Machine-learning estimates, not calculations

Q: What does ML-predicted r²SCAN+rVV10 give for a film of tetragonal TlInTe2(110) on tetragonal CuInSe2(110)?
A: The work of separation is 0.77 J/m².

Q: What does ML-predicted r²SCAN+rVV10 give for a film of hexagonal ScB2(10-11) on CsCl-type NdCd(110)?
A: The work of separation is 2.24 J/m².

Task: estimate the ML-predicted r²SCAN+rVV10 result for a film of hexagonal CdSe(11-20) on rhombohedral RbNdO2(10-14).
Answer: work of separation 0.67 J/m²

Task: estimate the ML-predicted r²SCAN+rVV10 result for a film of hexagonal Ti(10-11) on monoclinic TaSe3(10-2).
Answer: work of separation 2.9 J/m²

Q: What does ML-predicted r²SCAN+rVV10 give for a film of fcc Pt(100) on tetragonal ZnGa2S4(100) (remark: this method failed a lab check: work of separation)?
A: The work of separation is 1.93 J/m².

Q: What does ML-predicted r²SCAN+rVV10 give for a film of cubic ZrB12(110) on monoclinic Pd5B2(100)?
A: The work of separation is 3.24 J/m².

Task: estimate the ML-predicted r²SCAN+rVV10 result for a TiN(001) coating on NiGe(011) (remark: this method has passed no lab check, and failed one on pairs that react).
Answer: work of separation 1.47 J/m²

Q: What does ML-predicted r²SCAN+rVV10 give for P63/mmc Er(10-10) on Cmc21 Al4CO4(010) (remark: this method failed a lab check: work of separation)?
A: The work of separation is 2.05 J/m².

Task: estimate the ML-predicted r²SCAN+rVV10 result for a film of cubic TaIr3(111) on tetragonal CuBSe2(103) (remark: this method failed a lab check: work of separation).
Answer: work of separation 1.78 J/m²

Task: estimate the ML-predicted r²SCAN+rVV10 result for a film of hexagonal LaGa2(0001) on cubic YSb(100).
Answer: work of separation 1.41 J/m²

Task: estimate the ML-predicted r²SCAN+rVV10 result for Pm-3m HoHg(100) on P-6m2 ZrTe(10-11).
Answer: work of separation 2.43 J/m²

Task: estimate the ML-predicted r²SCAN+rVV10 result for a film of rhombohedral Ba3Nb2O8(01-12) on perovskite LaLuO3(001).
Answer: work of separation 1.4 J/m²

Q: What does ML-predicted r²SCAN+rVV10 give for a film of fergusonite GdNbO4(110) on tetragonal PtS(101)?
A: The work of separation is 0.91 J/m².

Task: estimate the ML-predicted r²SCAN+rVV10 result for a film of cubic LaNi2(100) on monoclinic HfSe3(001) (remark: this method failed a lab check: work of separation).
Answer: work of separation 1.71 J/m²

Task: estimate the ML-predicted r²SCAN+rVV10 result for a film of hexagonal WB2(0001) on hexagonal BeO(0001)B (remark: this method failed a lab check: work of separation).
Answer: work of separation 1.49 J/m²

Q: What does ML-predicted r²SCAN+rVV10 give for a film of tetragonal SrHBr(001) on orthorhombic KNbO3(010)?
A: The work of separation is 0.55 J/m².

Task: estimate the ML-predicted r²SCAN+rVV10 result for a film of hexagonal Tm(0001) on C49 ZrSi2(010).
Answer: work of separation 3.74 J/m²

Task: estimate the ML-predicted r²SCAN+rVV10 result for an Os(0001) coating on Bi2O3(010) (remark: this method failed a lab check: a work of adhesion's change between two substrates).
Answer: work of separation 1.12 J/m²

Task: estimate the ML-predicted r²SCAN+rVV10 result for a film of cubic HfRu(100) on hexagonal Cd(10-11).
Answer: work of separation 3.21 J/m²

Task: estimate the ML-predicted r²SCAN+rVV10 result for a film of hexagonal YB2(10-10) on fcc Pt(110).
Answer: work of separation 6.1 J/m²

Task: estimate the ML-predicted r²SCAN+rVV10 result for Pnma NiSi(001) on Pmn21 AgCd2GaS4(110) (remark: this method failed a lab check: work of separation).
Answer: work of separation 1.16 J/m²

Task: estimate the ML-predicted r²SCAN+rVV10 result for a film of tetragonal Hf2Si(001) on cubic LaP(100) (remark: this method failed a lab check: work of separation).
Answer: work of separation 2.51 J/m²

Task: estimate the ML-predicted r²SCAN+rVV10 result for a film of cubic LuPd(100) on tetragonal BaS3(001) (remark: this method failed a lab check: work of separation).
Answer: work of separation 3.83 J/m²

Q: What does ML-predicted r²SCAN+rVV10 give for a film of fcc Ni(110) on trigonal SiO2(10-11) (remark: this method failed a lab check: work of separation)?
A: The work of separation is 2.35 J/m².

Task: estimate the ML-predicted r²SCAN+rVV10 result for Pm-3m SrTl(100) on P6222 TaGe2(10-10).
Answer: work of separation 2.05 J/m²

Q: What does ML-predicted r²SCAN+rVV10 give for Fm-3m DyH2(111) on Fm-3m Rb2PbCl6(111) (remark: this method failed a lab check: work of separation)?
A: The work of separation is 2.02 J/m².

Q: What does ML-predicted r²SCAN+rVV10 give for a film of cubic Nb3Ge(100) on rock-salt NaI(100) (remark: this method failed a lab check: work of separation)?
A: The work of separation is 0.61 J/m².

Task: estimate the ML-predicted r²SCAN+rVV10 result for P-3m1 CaMg2As2(0001) on Pm-3m LaAlO3(110).
Answer: work of separation 1.07 J/m²

Task: estimate the ML-predicted r²SCAN+rVV10 result for a film of orthorhombic SrRuO3(010) on tetragonal CoPt(100).
Answer: work of separation 3.6 J/m²

Task: estimate the ML-predicted r²SCAN+rVV10 result for a film of cubic CoSi2(110) on rhombohedral RbPrSe2(10-14) (remark: this method failed a lab check: work of separation).
Answer: work of separation 0.88 J/m²

Q: What does ML-predicted r²SCAN+rVV10 give for a film of tetragonal FePt(100) on tetragonal Y2BiO2(103)?
A: The work of separation is 2.08 J/m².

Q: What does ML-predicted r²SCAN+rVV10 give for a film of orthorhombic RuSb2(101) on cubic CdTe(110)?
A: The work of separation is 0.87 J/m².